Rough figures, taken from calculations and perturbed at random.

With the approximate HSE06 + spin-orbit coupling functional, the electron barrier from the first layer into the second for the GaAs/ZnxMg1−xSe (x = 0.625) heterojunction, strained to GaAs (110) (remark: this method failed a lab check: barrier for electrons) works out to about 0.2 eV.
For the electron barrier from the first layer into the second for the Si1−xGex (x = 0.75)/Ge heterojunction, strained to Si0.625Ge0.375 (110), the approximate HSE06 + spin-orbit coupling value is about 0.0 eV.
Note on the In0.875Al0.125As0.6875P0.3125/InP heterojunction, strained to InP (001): electron barrier from the first layer into the second with approximate HSE06 + spin-orbit coupling is 0.05 eV.
Our approximate HSE06 + spin-orbit coupling estimate of the electron barrier from the first layer into the second for the AlxGa1−xP (x = 0.625)/GaP heterojunction, strained to GaP (001) is 0.46 eV.
The electron barrier from the first layer into the second for the Si0.75Ge0.1875Sn0.0625/Si heterojunction, strained to Si0.75Ge0.25 (001), according to approximate HSE06 + spin-orbit coupling, is about -0.3 eV.
With approximate dielectric-dependent hybrid + spin-orbit coupling, the electron barrier from the first layer into the second for the PbSnO3/PbTiO3 heterojunction, strained to GdScO3 (001) (remark: this method failed a lab check: barrier for electrons) is about -0.29 eV.
According to approximate dielectric-dependent hybrid + spin-orbit coupling, the electron barrier from the first layer into the second for the NaTaO3/NaTaxNb1−xO3 (x = 0.5) heterojunction, strained to SrTiO3 (001) (remark: this method failed a lab check: barrier for electrons) equals -0.38 eV.
For the In0.375Al0.5625Ga0.0625As/InP heterojunction, strained to InP (001), the electron barrier from the first layer into the second at the approximate HSE06 + spin-orbit coupling level of theory is -0.53 eV.
